Approximate values from a learned model for possibly hypothetical materials

When zirconium chloronitride (11-2) (space group Cm) (from the bulk band edges) is calculated with ML-HSE, the E<sub>vac</sub> − E<sub>VBM</sub> is 7.0 eV.

When a (010) slab of rubidium platinum oxide (Rb<sub>2</sub>PtO<sub>4</sub>) (space group Pnma) (from the bulk band edges) is calculated with ML-r²SCAN, the E<sub>vac</sub> − E<sub>VBM</sub> is 5.1 eV.

When the (001) surface of Ta3V7O25 (space group P4/n) (from the bulk band edges) is calculated with ML-HSE, the E<sub>vac</sub> − E<sub>VBM</sub> is 9.2 eV.

We ran ML-HSE on a (10-1) slab of strontium tantalum oxide (Sr<sub>3</sub>Ta<sub>2</sub>O<sub>8</sub>) (space group C2/c) (from the bulk band edges) and found that its E<sub>vac</sub> − E<sub>VBM</sub> is 6.3 eV.